Compound & Functional & Electron barrier height [eV] \\
\hline
Zn(0001) deposited on CaF2(110) (fluorite type) & ML-r2SCAN+rVV10 with HSE06 band edges & 4.07 \\